Estimates, from a fitted model

Columns: ML-estimated elastic constant C12 [GPa]; ML-estimated bulk modulus K [GPa]; ML-estimated melting point [kelvin]
Fe9Gd2 | 78 120 1600
Zn0.74Fe0.18Mg0.08Al1.5Ga0.5O4 | 160 210 1900
GaNaS2 | 30 36 1200
Nb1.83Co11.17 | 160 200 1600
Ca0.03Ba0.97O | 49 75 2100
cubic Mo3Sb6Te (space group Im-3m) | 75 110 1500
NbBr6 | 6.3 10 520
Cu0.96Pt0.04 (space group Fm-3m) | 130 150 1300
Ru2GdB2C | 140 200 2100
Ni2Mn0.4Fe0.6Ga | 140 150 1300
indium(II) oxide | 100 90 1600